# Estimates from a network trained on simulations (not calculations)

With ML-r2SCAN+rVV10, we obtain for AuBa2C [Pmmn] an estimated band gap of 0.00 eV.
With an ML model of a dielectric-dependent hybrid+SOC, we obtain for the β-Al0.5In0.25Ga1.25O3/β-AlGaO3 heterojunction, pseudomorphic on β-Al0.5Ga1.5O3(−201) (remark: this method failed a lab check) an electron barrier from the first layer into the second of 0.60 eV.
Calculations on UK2O2Se2 [C2] with ML-r2SCAN (remark: without LO-TO splitting) yield a highest zone-center phonon frequency of 721 cm-1.
With an ML model of the study of adsorption in HSE06 (starting from r2SCAN's structures), we obtain for the (110) surface of MgPd2V [Fm-3m] an adsorption energy of H by HSE06 of -0.70 eV.
Calculations on a-Al0.5P0.5O1.22N0.52/InP with ML-r2SCAN with hybrid band edges (remark: a learned potential made the glass; this method failed a lab check) yield an electron barrier of 3.84 eV.
With ML-r2SCAN, we obtain for AcHf2TlP2W2O18 [P-31c] a formation energy of -2.71 eV/atom.
Calculations on B migration by the vacancy mechanism in Hf3Ti6B8 [P-3] (path: the easiest) with ML-r2SCAN on a learned potential's paths yield a migration barrier of 2.30 eV.
With ML-r2SCAN, we obtain for the (101) surface of BaLaSiO3N [Pnma] an ionization energy of 3.55 eV.
Calculations on W on S's site in Zn2WS4 [I-42m] with ML-HSE06 (remark: further charges may be stable) yield a transition level above valence band (+1/0) of 0.87 eV.
With ML-r2SCAN, we obtain for Al4HfSbAs3 [P-1] (remark: without LO-TO splitting) a highest zone-center phonon frequency of 367 cm-1.
Calculations on Bi2O2Te (112) on CuInS2 (110) with ML-r2SCAN+rVV10 (remark: this method failed a lab check) yield a work of separation of 0.65 J/m².
Calculations on KHg2SeO3Cl3 [P-1] with ML-r2SCAN+rVV10 yield a hole mass of 4.5 m_e.
Calculations on LaP7 [P2_1/c] with ML-r2SCAN yield a static dielectric constant of 15.3.
Calculations on tungsten containing dissolved magnesium at 600 kelvin with ML-r2SCAN yield a free energy of segregation to grain boundaries of -0.77 eV.
Calculations on CaPb3 on SiGe(110) with ML-r2SCAN yield an interface energy of 0.48 J/m².
Calculations on non-crystalline AlLaON (30.1 at.% Al, 13.5 at.% La, 38.3 at.% O and 18 at.% N) with ML-r2SCAN+rVV10 (remark: a learned potential made the glass) yield a density of 4.41 g/cm³.